Crystal  Functional  Remark  DC dielectric constant
amorphous In2O3-GeO2 (44.9 mol% In2O3, balance GeO2)  ML-DFT (r2SCAN)  a learned potential made the glass  13.2
amorphous Si-H (37 at.% H, balance Si, 1.797 g/cc)  ML-DFT (r2SCAN)  a learned potential made the glass  9.5
amorphous Zn0.54Ge0.29W0.17O1.63  ML-DFT (r2SCAN)  a learned potential made the glass  11.1
amorphous As0.45Se0.11S0.44  ML-DFT (r2SCAN)  a learned potential made the glass  9.7
amorphous Lu0.12As0.31Sb0.22Se0.35  ML-DFT (r2SCAN)  a learned potential made the glass  22.8
amorphous Bi0.59Si0.41O1.705  ML-DFT (r2SCAN)  a learned potential made the glass  16.4
amorphous Si54Hf41Y5 oxide  ML-DFT (r2SCAN)  a learned potential made the glass  8.7
amorphous Ni38Hf23Ca21La18 oxide  ML-DFT (r2SCAN)  a learned potential made the glass  17.4